crystal, space group, case, functional, remark, result
triclinic Ca4YAsS4, P-1, -, ML-DFT (r2SCAN), -, static dielectric constant ε0 14.5
Ta2AlSi3, Amm2, (001) surface, ML-RPBE, -, adsorption energy of atomic oxygen at the GGA-RPBE level -0.75 eV
trigonal Sr6In5C2, P-3m1, (01-13) surface, ML-DFT (r2SCAN), -, WF 2.87 eV
AlAs0.8125Sb0.1875/Al0.6875Ga0.3125As on GaP(001), -, -, ML-HSE06 + SOC, this method failed a lab check, VBM of AlAs0.8125Sb0.1875 relative to Al0.6875Ga0.3125As 0.23 eV